Machine-learning estimates, not calculations

monoclinic HfO2, Ta substituting for Hf next to a Li atom at an interstitial site
functional: estimated HSE06
association energy for Ta_Hf(-1) + Li_i(0) → Ta_Hf–Li_i(-1): 0.42 eV

hexagonal La2O3 (P-3m1), Mo on La's site next to interstitial H
functional: ML-predicted HSE06
energy released by the reaction Mo_La(+2) + H_i(+1) → Mo_La–H_i(+3): 0.19 eV

4H-SiC (P63mc), B substituting for C and an extra Cr atom between lattice sites on neighbouring sites
functional: ML-estimated HSE06
binding energy when E_F lies at mid-gap: 1.4 eV

wurtzite ZnO (P63mc), interstitial Mn beside a F interstitial
functional: ML-predicted HSE06
binding energy (positive if they attract) (F_i(-1) + Mn_i(+1) → F_i–Mn_i(0)): 0.96 eV